# Estimates from a network trained on simulations for possibly hypothetical materials (not simulated directly)

With ML-r2SCAN shifted to the HSE06 gap, we obtain for Ag1 B1 O8 Te2 (C2/m) an Abbe number (νd) of 14.5.
With ML-r2SCAN+rVV10, we obtain for I4/mcm Ta2Si(101) on Fm-3m LaS(100) a contact potential across the interface of 2.05 eV.
Calculations on Ca2 Fe2 Sr1 Zn2 (P4/nmm) with ML-r²SCAN yield a reflectance at a wavelength of 450 nm of 51.9 %.
Calculations on Mg2 Sn1 (Pnma) with ML-r²SCAN yield an Im ε_inter at ħω = 3 eV of 23.3.
Calculations on Co3 V1 Y1 (P3m1) with ML-r²SCAN yield an Im ε_inter at ħω = 3 eV of 18.6.
With ML-r2SCAN+rVV10 with HSE06 band edges, we obtain for Gd on Ga's site in Ga3AlP4 (P-43m) (in the growth that favours it most) (remark: further charges may be stable) an energy of formation for net charge 0 with the electron chemical potential at the VBM of 2.29 eV.
Calculations on Be1 Te4 Y2 (Pnma) with ML-HSE yield an estimated minimum vertical gap between the valence and conduction bands of 1.73 eV.
With ML-r²SCAN, we obtain for a (111)-oriented C1 W1 surface (Pm3̄m) an isotropic surface stress f (tensile positive) of 1.21 N/m.
With ML-r²SCAN, we obtain for Nb12NiZn3 (Pmmm) an Im ε_inter at ħω = 1.25 eV of 50.2.
With ML-r²SCAN, we obtain for Al12 N3 O1 S2 (C2/m) an ε′(633 nm) of 3.1.
With ML-r2SCAN+rVV10, we obtain for O6 W1 Zn3 (R3) a modulus of hydrostatic compression of 151 GPa.
With ML-r2SCAN+rVV10 with HSE06 band edges, we obtain for W on Nb's site in Rb2AgNbS4 (Fddd) (remark: further charges may be stable) a donor level (0/+1) below Ec of 1.33 eV.